Values estimated by a neural network for materials that may not exist.

Task: estimate the ML-r²SCAN result for BaAgGa11 [C2/m].
Answer: formation energy per atom -0.1 eV/atom

Q: What does ML-r2SCAN+rVV10 give for ZnGa8Fe2Ni [I-4m2]?
A: The formation energy per atom is -0.1 eV/atom.

Q: What does ML-r2SCAN+rVV10 give for Sr4Hf5AsNO2 [Pmmm]?
A: The formation energy per atom is -1.4 eV/atom.

Task: estimate the ML-r²SCAN result for AgIr2O4 [P21/c].
Answer: formation energy per atom -0.6 eV/atom

Q: What does ML-HSEsol give for KCa15Cd15GaTe32 [P1]?
A: The formation energy per atom is -1.1 eV/atom.

Q: What does ML-r2SCAN+U give for CsSr2UO5 [P-31c]?
A: The formation energy per atom is -3.1 eV/atom.

Q: What does ML-r²SCAN give for Tl2Ni(CN)4 [P21/c]?
A: The formation energy per atom is 0.1 eV/atom.

Task: estimate the ML-r²SCAN result for Sr3Ga9In3Si2 [P-62m].
Answer: formation energy per atom -0.3 eV/atom

Q: What does ML-r2SCAN+rVV10 give for GeB5H20C10 [P-1]?
A: The formation energy per atom is -0.1 eV/atom.

Task: estimate the ML-r²SCAN result for Hf2GaSn [P21/m].
Answer: formation energy per atom -0.4 eV/atom

Q: What does ML-r²SCAN give for AcRh2Ge2 [Pmc21]?
A: The formation energy per atom is -0.9 eV/atom.

Q: What does ML-r2SCAN+rVV10 give for CrMn12As23 [P1]?
A: The formation energy per atom is -0.2 eV/atom.